Estimated by a model fitted to DFT

estimated r²SCAN+rVV10 run on Pm-3m LiTl(110) on F-43m CdS(100) (remark: this method failed a lab check: work of separation) finished: work of separation = 1.04 J/m²
estimated r²SCAN+rVV10 run on marcasite-type NiSb2(010) with a rock-salt InTe(110) overlayer finished: work of separation = 0.78 J/m²
estimated r²SCAN+rVV10 run on tetragonal Ti5Si4(001) with a hexagonal Pt2Si3(0001) overlayer finished: work of separation = 3.48 J/m²
estimated r²SCAN+rVV10 run on hexagonal VP(10-10) with a tetragonal Nb3B2(100) overlayer finished: work of separation = 5.42 J/m²
estimated r²SCAN+rVV10 run on Pm-3m LaPd3(111) on Fd-3m YRh2(111) finished: work of separation = 2.78 J/m²
estimated r²SCAN+rVV10 run on cubic MgAl2O4(100) with a cubic PtP2(100) overlayer finished: work of separation = 1.92 J/m²
estimated r²SCAN+rVV10 run on Pm-3m BaNbO3(111) on Fm-3m Au(110) finished: work of separation = 2.58 J/m²
estimated r²SCAN+rVV10 run on Im-3m Na(100) on Pm-3m PrCd(100) finished: work of separation = 0.84 J/m²
estimated r²SCAN+rVV10 run on perovskite CaSnO3(001) with a cubic PbTiO3(110) overlayer finished: work of separation = 2.74 J/m²
estimated r²SCAN+rVV10 run on C2/m CoGe(001) on Pm-3m SrHg(111) finished: work of separation = 2.16 J/m²
estimated r²SCAN+rVV10 run on cubic ScPt3(100) with a hexagonal TaS2(0001) overlayer finished: work of separation = 2.31 J/m²
estimated r²SCAN+rVV10 run on orthorhombic LaRh(010) with a tetragonal TiAl(101) overlayer finished: work of separation = 2.22 J/m²
estimated r²SCAN+rVV10 run on cubic BeSe(110) with an orthorhombic TlI(010) overlayer finished: work of separation = 0.28 J/m²
estimated r²SCAN+rVV10 run on Ce(001) on top of ZrC(110) (remark: this method has passed no lab check, and failed one on pairs that react) finished: work of separation = 3.7 J/m²
estimated r²SCAN+rVV10 run on Pm-3m PdCu3(111) on Im-3m Cs(110) finished: work of separation = 1.12 J/m²
estimated r²SCAN+rVV10 run on P4132 Ta3Al2C(110) on Pm-3m YB6(110) finished: work of separation = 3.54 J/m²
estimated r²SCAN+rVV10 run on hexagonal WC(10-10) with an orthorhombic Pd2B(101) overlayer finished: work of separation = 3.14 J/m²
estimated r²SCAN+rVV10 run on Pmn21 TaIrTe4(001) on Fm-3m PbF2(110) (remark: this method failed a lab check: work of separation) finished: work of separation = 0.25 J/m²
estimated r²SCAN+rVV10 run on orthorhombic NiGe(011) with a rhombohedral Pt2Te3(0001) overlayer finished: work of separation = 0.77 J/m²
estimated r²SCAN+rVV10 run on Cu(001) on top of Ru-terminated RuSi(111) (remark: this method has passed no lab check, and failed one on pairs that react) finished: work of separation = 3.19 J/m²
estimated r²SCAN+rVV10 run on P63/mmc ScTe(10-10) on P4/mmm FePt(101) finished: work of separation = 1.47 J/m²
estimated r²SCAN+rVV10 run on hexagonal Mg(0001) with a 1T-PdTe2(0001) overlayer finished: work of separation = 1.23 J/m²
estimated r²SCAN+rVV10 run on I41md NbAs(101) on I4/mmm Cs2HgO2(001) (remark: this method failed a lab check: work of separation) finished: work of separation = 0.38 J/m²
estimated r²SCAN+rVV10 run on tetragonal VNi3(112) with a hexagonal Mo2GaC(0001) overlayer finished: work of separation = 5.54 J/m²
estimated r²SCAN+rVV10 run on P-3m1 Sc2C(0001) on Pm-3m NdCd(100) finished: work of separation = 2.17 J/m²
estimated r²SCAN+rVV10 run on hexagonal Hf3Al3C5(0001) with a L12 ScRh3(110) overlayer finished: work of separation = 4.25 J/m²
estimated r²SCAN+rVV10 run on L10 NbIr(100) with a tetragonal Co2B(211) overlayer finished: work of separation = 4.55 J/m²
estimated r²SCAN+rVV10 run on hexagonal GaN(10-10) with a β-Ta2N(10-10) overlayer (remark: this method failed a lab check: work of separation) finished: work of separation = 3.14 J/m²
estimated r²SCAN+rVV10 run on paraelectric BaAl2O4(0001) with a fluorite-type PtIn2(111) overlayer (remark: this method failed a lab check: work of separation) finished: work of separation = 1.08 J/m²
estimated r²SCAN+rVV10 run on hexagonal AlB2(0001) with a C15 YRh2(110) overlayer finished: work of separation = 4.44 J/m²
estimated r²SCAN+rVV10 run on cubic LaRh2(110) with an orthorhombic perovskite SrRuO3(100) overlayer finished: work of separation = 3.52 J/m²
estimated r²SCAN+rVV10 run on P63/mmc Ti2AlC(0001) on P4/mbm Ta3B2(111) finished: work of separation = 4.78 J/m²